A fitted model's guesses

When Fr2NaScF6 in Fm-3m, cubic is calculated with ML-DFT (r2SCAN), the electron effective mass is 12.8 m_e.
When Mg2Hf3O6 in P-1, triclinic is calculated with ML-r²SCAN+U, the electron effective mass is 1.04 m_e.
We ran ML-DFT (r2SCAN) on Tl2AgF5 in P4/mmm, tetragonal and found that its electron effective mass is 0.78 m_e.
When Be2NOF5 in P212121, orthorhombic is calculated with ML-r²SCAN+rVV10, the electron effective mass is 23.7 m_e.
We ran ML-r²SCAN+U+rVV10 on Na2CeVCl8 in P2/m and found that its electron effective mass is 13.1 m_e.
We ran ML-r²SCAN+rVV10 on KCsPdS3 in C2/c and found that its electron effective mass is 1.20 m_e.
We ran ML-HSE06 with spin-orbit coupling where it matters, over all directions on ThBeSbN in P4/nmm, tetragonal and found that its electron effective mass is 0.32 m_e.
We ran ML-DFT (r2SCAN) on NaAgB2Ti4O12 in P1, triclinic and found that its electron effective mass is 4.7 m_e.
When Ge(SO3)2 in P21/c is calculated with ML-DFT (r2SCAN), the electron effective mass is 0.78 m_e.
We ran ML-r²SCAN+rVV10 on Gd(C2Se4)Cl·3H2O in P21/c, monoclinic and found that its electron effective mass is 5.0 m_e.
We ran ML-r²SCAN+rVV10 on Halon 1301 (CBrF3) in Cmce, orthorhombic and found that its electron effective mass is 3.6 m_e.
We ran ML-DFT (r2SCAN) on La3SiO4(SeO3)2F in Pnna, orthorhombic and found that its electron effective mass is 6.0 m_e.
When CdO2 in I213 is calculated with ML-DFT (r2SCAN), the electron effective mass is 1.49 m_e.
We ran ML-DFT (r2SCAN) on C14H28CoNa2O20 in P-1, triclinic and found that its electron effective mass is 11.0 m_e.
We ran ML-DFT (r2SCAN) on Sr3WO5Cl2 in Cmcm and found that its electron effective mass is 2.69 m_e.
We ran ML-r²SCAN+rVV10 on Ca4SnAs4 in P42/nmc, tetragonal and found that its electron effective mass is 0.44 m_e.